A neutral vacant oxygen site in C20H30N2O6P2 [P-1] (O-rich) was studied in ML-r²SCAN, where its ΔE_f equals 3.2 eV.
Within ML-r²SCAN, a neutral vacant manganese site in MnPt5Ga [P4/mmm] (Mn-rich) is found to have a ΔE_f of 2.8 eV.